Approximate values: calculated results with some random noise added.

Next is In for Si in plane 1 (site 2, with 3 Co and 4 Si as neighbours) at a contact of amorphous Co0.50Si0.50 on Si, sample 1, where approximate HSE06 + spin-orbit coupling puts the segregation energy from the bulk at about -1.0 eV.
The short answer is that the approximate HSE06 + spin-orbit coupling segregation energy from the bulk for P for Si in plane 3 (site 1, with 4 Si as neighbours) at a contact of amorphous Ti0.33Si0.67 on Si, sample 2 is -0.82 eV.
Applied to a-Ti0.33Si0.67/Si (contact sample 4, dopant: In_Si, plane 2, site 2, NN: 4 Si), approximate r²SCAN (VASP, unrelaxed, k points: 2, spin orbit: False) gives the segregation energy from the bulk as -0.4 eV.
With approximate HSE06 + spin-orbit coupling, the segregation energy from the bulk for As_Si in the film at the a-Ti0.50Si0.50/Si interface (wide sample 4, site 8, coordination: 4 Ti, 5 Si) is about -1.1 eV.
The approximate r²SCAN (VASP, relaxed) prediction for the segregation energy from the bulk of the Ga_Ge substitutional defect with 3 Ti, 2 Ge and 1 Si nearest neighbors at site 4 in plane 1 of Si0.5Ge0.5/a-Ti0.50(Si,Ge)0.50 interface sample 9 is -0.42 eV.
The predicted segregation energy from the bulk for Sb for Si in plane 2 (site 4, with 1 Ti and 4 Si as neighbours) at a contact of amorphous Ti0.50Si0.50 on Si, sample 15, using approximate r²SCAN (VASP, relaxed), is about -1.06 eV.
